Rough figures, taken from calculations and perturbed at random

1. HfO2 (Pca21), Sr substituting for Hf and the Al_Hf substitutional defect side by side: approximate HSE06 binding energy (Fermi level at mid-gap) -0.1 eV
2. wurtzite ZnO, nearest-neighbor pair of a V_Zn vacancy and Na substituting for Zn: approximate HSE06 (remark: the host may rearrange around Na_Zn–v_Zn(0); a level of Na_Zn may be missing) binding energy with pair and constituents neutral 1.22 eV
3. α-Al2O3 (R-3c), complex of Cl in place of one O atom and a N atom occupying an O site: approximate HSE06 distance of the +2/+1 level below the conduction band 6.64 eV
4. rutile GeO2, F at a site normally held by O directly beside the V_O defect: approximate HSE06 (remark: at or just beyond a band edge in HSE06) 0/-1 thermodynamic level (from VBM) 4.71 eV
5. Ge, Pd(i) [0], diamond-cubic: approximate r2SCAN activation energy for migration (in all three dimensions) 0.01 eV
6. hexagonal La2O3, single Y atom replacing La and the Ge_La substitutional defect on neighbouring sites: approximate HSE06 (remark: Ge_La–Y_La(-1) has rearranged away from the named sites; the host may rearrange around Ge_La–Y_La(-1)) fixed-charge binding energy for Ge_La(-1) + Y_La(0) → Ge_La–Y_La(-1) 0.23 eV
7. bulk 2H-MoS2, Co_int(+1), unpaired electrons: 2: approximate HSE06 kinetic barrier to long-range diffusion (within the (0 0 1) plane) 0.57 eV
8. wurtzite BeO, O vacancy paired with the O vacancy: approximate HSE06 binding energy (positive if they attract) (v_O(+1) + v_O(+1) → v_O–v_O(+2)) 0.54 eV